Task: estimate the ML-r2SCAN with HSE06 band edges result for β-Ga<sub>2</sub>O<sub>3</sub>(-201) with a Hf<sub>2</sub>Pd overlayer (remark: this method failed a lab check).
Answer: barrier height Φ<sub>Bn</sub> -0.28 eV

Q: What does ML-r2SCAN with HSE06 band edges give for ZrZn2 on SiGe(001) (remark: this method failed a lab check)?
A: The barrier height Φ<sub>Bn</sub> is 0.46 eV.

Q: What does ML-r2SCAN with HSE06 band edges give for 6H-SiC(0001) with a ScCo overlayer (remark: this method failed a lab check)?
A: The barrier height Φ<sub>Bn</sub> is 1.00 eV.

Q: What does ML-r2SCAN with HSE06 band edges give for SiGe(100) with an ErZn<sub>12</sub> overlayer (remark: this method failed a lab check; 4f levels left out)?
A: The barrier height Φ<sub>Bn</sub> is 0.51 eV.

Q: What does ML-r2SCAN with HSE06 band edges give for GaAs(100) with a ScCu<sub>2</sub>Ga overlayer (remark: this method failed a lab check)?
A: The barrier height Φ<sub>Bn</sub> is 0.29 eV.

Q: What does ML-r2SCAN with HSE06 band edges give for AlN(000-1) with a Re<sub>2</sub>P overlayer (remark: this method failed a lab check)?
A: The barrier height Φ<sub>Bn</sub> is 2.32 eV.

Q: What does ML-r2SCAN with HSE06 band edges give for CdTe(001) with a TiRh<sub>3</sub> overlayer (remark: this method failed a lab check)?
A: The barrier height Φ<sub>Bn</sub> is 0.57 eV.

Task: estimate the ML-r2SCAN with HSE06 band edges result for SiGe(100) with a TaAl<sub>3</sub> overlayer (remark: this method failed a lab check).
Answer: barrier height Φ<sub>Bn</sub> 0.55 eV

Task: estimate the ML-r2SCAN with HSE06 band edges result for GaP(110) with a MoNi<sub>4</sub> overlayer (remark: this method failed a lab check).
Answer: barrier height Φ<sub>Bn</sub> 1.27 eV

Q: What does ML-r2SCAN with HSE06 band edges give for β-Ga<sub>2</sub>O<sub>3</sub>(001) with an IrTe<sub>2</sub> overlayer (remark: this method failed a lab check)?
A: The barrier height Φ<sub>Bn</sub> is 1.25 eV.

Q: What does ML-r2SCAN with HSE06 band edges give for N-terminated diamond(100) with a RhAs overlayer (remark: this method failed a lab check)?
A: The barrier height Φ<sub>Bn</sub> is 3.20 eV.

Task: estimate the ML-r2SCAN with HSE06 band edges result for Ti3Au on CdZnTe2(001) (remark: this method failed a lab check).
Answer: barrier height Φ<sub>Bn</sub> 0.70 eV

Q: What does ML-r2SCAN with HSE06 band edges give for ZnO(10-10) with a MgGa<sub>2</sub> overlayer (remark: this method failed a lab check)?
A: The barrier height Φ<sub>Bn</sub> is -0.30 eV.

Task: estimate the ML-r2SCAN with HSE06 band edges result for YCo2 on Ge(001) (remark: this method failed a lab check).
Answer: barrier height Φ<sub>Bn</sub> 0.30 eV

Task: estimate the ML-r2SCAN with HSE06 band edges result for diamond(100) with a MoN overlayer (remark: this method failed a lab check).
Answer: barrier height Φ<sub>Bn</sub> 4.13 eV

Q: What does ML-r2SCAN with HSE06 band edges give for MgB2 on GaAs(110) (remark: this method failed a lab check)?
A: The barrier height Φ<sub>Bn</sub> is 0.55 eV.

Q: What does ML-r2SCAN with HSE06 band edges give for IrTe2 on AlSb(110) (remark: this method failed a lab check)?
A: The barrier height Φ<sub>Bn</sub> is 1.07 eV.

Task: estimate the ML-r2SCAN with HSE06 band edges result for c-BN(110) with a NiGe overlayer (remark: this method failed a lab check).
Answer: barrier height Φ<sub>Bn</sub> 2.79 eV

Q: What does ML-r2SCAN with HSE06 band edges give for α-Ga<sub>2</sub>O<sub>3</sub>(11-20) with a PdSn<sub>3</sub> overlayer (remark: this method failed a lab check)?
A: The barrier height Φ<sub>Bn</sub> is 0.85 eV.

Q: What does ML-r2SCAN with HSE06 band edges give for ZrCr2 on SiGe(001) (remark: this method failed a lab check)?
A: The barrier height Φ<sub>Bn</sub> is 0.52 eV.

Task: estimate the ML-r2SCAN with HSE06 band edges result for Ge(100) with a RuSb overlayer (remark: this method failed a lab check).
Answer: barrier height Φ<sub>Bn</sub> 0.65 eV

Task: estimate the ML-r2SCAN with HSE06 band edges result for ZnS(110) with a Nb<sub>3</sub>Ga<sub>2</sub> overlayer (remark: this method failed a lab check).
Answer: barrier height Φ<sub>Bn</sub> 1.28 eV

Task: estimate the ML-r2SCAN with HSE06 band edges result for InGaAs<sub>2</sub>(001) with a NbB overlayer (remark: this method failed a lab check).
Answer: barrier height Φ<sub>Bn</sub> -0.01 eV

Task: estimate the ML-r2SCAN with HSE06 band edges result for V3Pd on AlN(000-1) (remark: this method failed a lab check).
Answer: barrier height Φ<sub>Bn</sub> 2.18 eV

Task: estimate the ML-r2SCAN with HSE06 band edges result for AlN(000-1) with a Zr<sub>2</sub>Cu overlayer (remark: this method failed a lab check).
Answer: barrier height Φ<sub>Bn</sub> 1.18 eV

Q: What does ML-r2SCAN with HSE06 band edges give for 3C-SiC(100) with a PdCoO<sub>2</sub> overlayer (remark: this method failed a lab check)?
A: The barrier height Φ<sub>Bn</sub> is 0.31 eV.

Q: What does ML-r2SCAN with HSE06 band edges give for NbCr2 on Si(001), with segregated Pt (remark: this method failed a lab check)?
A: The barrier height Φ<sub>Bn</sub> is 0.59 eV.

Task: estimate the ML-r2SCAN with HSE06 band edges result for β-Ga<sub>2</sub>O<sub>3</sub>(100) with a NbNi<sub>3</sub> overlayer (remark: this method failed a lab check).
Answer: barrier height Φ<sub>Bn</sub> 0.44 eV

Q: What does ML-r2SCAN with HSE06 band edges give for GaN(000-1) with a NbNi<sub>3</sub> overlayer (remark: this method failed a lab check)?
A: The barrier height Φ<sub>Bn</sub> is 1.03 eV.

Task: estimate the ML-r2SCAN with HSE06 band edges result for ErH2 on diamond(001) (remark: this method failed a lab check; 4f levels left out).
Answer: barrier height Φ<sub>Bn</sub> 4.41 eV

Task: estimate the ML-r2SCAN with HSE06 band edges result for BeCu on O-terminated diamond(110) (remark: this method failed a lab check).
Answer: barrier height Φ<sub>Bn</sub> 3.22 eV

Q: What does ML-r2SCAN with HSE06 band edges give for BAs(110) with a ScSb overlayer (remark: this method failed a lab check)?
A: The barrier height Φ<sub>Bn</sub> is 1.46 eV.